Surrogate-model predictions

- IrO₂(100) [P4₂/mnm] on top of NbAu₂(101̄0) [P6/mmm]: ML-estimated r²SCAN+rVV10 work of separation 5.41 J/m^2
- PrMg₂(110) [Fd3̄m] on top of TmNiSb(110) [F4̄3m]: ML-estimated r²SCAN+rVV10 (remark: this method failed a lab check: work of separation) work of separation 2.14 J/m^2
- Nb₂C(100) [Pnma] on top of KCl(100) [Fm3̄m]: ML-estimated r²SCAN+rVV10 (remark: this method failed a lab check: work of separation) work of separation 0.59 J/m^2
- ZrN(100) [Fm3̄m] on top of YSb(100) [Fm3̄m]: ML-estimated r²SCAN+rVV10 work of separation 1.08 J/m^2
- CoSi(100) [P2₁3] on top of Ta₅B₆(010) [Cmmm]: ML-estimated r²SCAN+rVV10 work of separation 4.09 J/m^2
- LaBi(100) [Fm3̄m] on top of Ti₅Si₄(001) [P4₁2₁2]: ML-estimated r²SCAN+rVV10 work of separation 1.84 J/m^2
- Pb(110) [Fm3̄m] on top of Sr₄P₂O(101) [I4/mmm]: ML-estimated r²SCAN+rVV10 (remark: this method failed a lab check: work of separation) work of separation 0.92 J/m^2
- Ni₂In₃(101̄0) [P3̄m1] on top of ZnSiO₃(100) [C2/c]: ML-estimated r²SCAN+rVV10 (remark: this method failed a lab check: work of separation) work of separation 1.69 J/m^2
- Fddd TiGe2(010) on Pnma BaI2(001): ML-estimated r²SCAN+rVV10 (remark: this method failed a lab check: work of separation) work of separation 0.62 J/m^2
- Li(110) [Im3̄m] on top of SiO₂(011̄1) [P3₂21]: ML-estimated r²SCAN+rVV10 (remark: this method failed a lab check: work of separation) work of separation 2.67 J/m^2
- Hf₂Te(001) [C2/m] on top of Ti₂N(110) [P4₂/mnm]: ML-estimated r²SCAN+rVV10 work of separation 2.29 J/m^2
- CaNb₂O₆(100) [Pbcn] on top of GaAs(110) [F4̄3m]: ML-estimated r²SCAN+rVV10 work of separation 0.42 J/m^2
- Ag₃Sn(100) [Pmmn] on top of YZn(110) [Pm3̄m]: ML-estimated r²SCAN+rVV10 work of separation 2.11 J/m^2
- P6422 TaSi2(0001) on P63/mmc AuSn(10-11): ML-estimated r²SCAN+rVV10 work of separation 2.21 J/m^2
- ThOSe(001) [P4/nmm] on top of CuInO₂(112̄0) [R3̄m]: ML-estimated r²SCAN+rVV10 work of separation 0.6 J/m^2
- PtSb(101̄1) [P6₃/mmc] on top of TiRu(100) [Pm3̄m]: ML-estimated r²SCAN+rVV10 work of separation 4.11 J/m^2
- Sr₂Nb₅O₉(001) [P4/mmm] on top of CoAl₂O₄(100) [Fd3̄m]: ML-estimated r²SCAN+rVV10 (remark: this method failed a lab check: work of separation) work of separation 2.54 J/m^2
- NbAu₂(112̄0) [P6/mmm] on top of RhSi(110) [P2₁3]: ML-estimated r²SCAN+rVV10 work of separation 3.42 J/m^2
- HfB₁₂(100) [Fm3̄m] on top of ZrSi₂(001) [Cmcm]: ML-estimated r²SCAN+rVV10 work of separation 2.85 J/m^2
- TmAu(100) [Pm3̄m] on top of BaHBr(001) [P4/nmm]: ML-estimated r²SCAN+rVV10 (remark: this method failed a lab check: work of separation) work of separation 0.62 J/m^2
- ThOSe(001) [P4/nmm] on top of RbSmSe₂(101̄1) [R3̄m]: ML-estimated r²SCAN+rVV10 work of separation 0.28 J/m^2
- Pnma NiGe(001) on F-43m NiMnSb(111): ML-estimated r²SCAN+rVV10 work of separation 2.83 J/m^2
- Pd(100) [Fm3̄m] on top of Y₂C(0001) [R3̄m]: ML-estimated r²SCAN+rVV10 work of separation 4.2 J/m^2
- Pt(111) on a MoO₂(010) substrate: ML-estimated r²SCAN+rVV10 (remark: this method has passed no lab check, and failed one on pairs that react) work of separation 0.91 J/m^2